Ru3Sn14NbTi2Sc3 (103) surface in I-4m2; ML-BEEF-vdW, on RPBE's structures; adsorption energy of CO by BEEF-vdW -1.72 eV
CaPt4Si12 in Im-3; ML-r2SCAN meta-GGA; resistivity at 300 K 78 μΩ cm
CaBi2 on BP(110); ML-r2SCAN meta-GGA; interface energy 1.04 J/m²
Ca3Nd3P6OsO25 in P21; ML-r2SCAN meta-GGA; mean electron mass 22.4 electron masses
ReMg2KCsF12 in I222, interchange of one K atom and one Mg atom, charge: 0; ML-r2SCAN meta-GGA; energy to exchange two nearby atoms 2.26 eV
Zr–Hf–O–N glass (30.6 at.% Zr, 4.2 at.% Hf, 56.8 at.% O and 8.5 at.% N); ML-r2SCAN+rVV10 (remark: a learned potential made the glass); formation energy -3.38 eV/atom
MgAg2GeO4 in I-4, hydrogen interstitial defect; ML-HSE06 hybrid DFT (remark: further charges may be stable); transition level above valence band (+1/0) 1.93 eV
MgTiO3 (0001) (ilmenite type) with a NiAl (110) overlayer; ML-r2SCAN+rVV10 (remark: this method failed a lab check); work of separation 0.93 J/m²
bilayer of Pt2KS3; ML-r2SCAN+rVV10 (remark: this method failed a lab check); work of separation 0.387 J/m²
Sb3N4 in Pmmm; ML-r2SCAN meta-GGA; energy of formation 0.26 eV per atom
Fddd TiSi2 (111) contact to Fm-3m LiH (100); ML-r2SCAN+rVV10 with HSE06 band edges (remark: this method failed a lab check); electron barrier 2.03 eV
TiFe2 in P-3m1, (01-12) surface; ML-r2SCAN+rVV10; work function 4.08 eV
MgTiO3 (0001) (ilmenite type) with a Rh (111) overlayer; ML-r2SCAN+rVV10 with HSE06 band edges; electron barrier 2.28 eV
TcTa7La4Rb4O28 in Cm; ML-r2SCAN, over all directions; mean electron mass 1.45 electron masses
GeTeSe glass (atomic ratio Ge:Te:Se = 23:23:54); ML-r2SCAN meta-GGA (remark: a learned potential made the glass); static dielectric constant 11.4
Sr2NaFrSb2 in P-3; an ML model of an optimally tuned hybrid with spin-orbit coupling; estimated band gap 1.79 eV
Pt2In4CaSr in Pm; ML-r2SCAN meta-GGA; plasma frequency 4.20 eV
RhGe/O-terminated diamond (001) stack; ML-r2SCAN with HSE06 band edges (remark: this method failed a lab check); electron barrier 3.21 eV
P2/c InTaO4 (010) on I4_1/amd HfSiO4 (101); ML-r2SCAN+rVV10 (remark: this method failed a lab check); work of separation 1.69 J/m²
AgScF4 in C2/c, gold substituting for fluorine; ML-HSE06 hybrid DFT (remark: further charges may be stable); transition level above valence band (+1/0) 1.58 eV
ZnCaS2 (02-21) surface in P3m1; ML-r2SCAN meta-GGA; surface energy 0.51 J/m²
bilayer of CrSeTe3; ML-r2SCAN+rVV10 (remark: this method failed a lab check); work of separation 0.351 J/m²
K3Ag3As2 in R-3m, Ba on K's site; ML-r2SCAN+rVV10 with HSE06 band edges (remark: further charges may be stable); transition level above valence band (+1/0) 1.62 eV
Rh6CoMn (100) surface in P4/mmm; ML-r2SCAN meta-GGA; work function 4.55 eV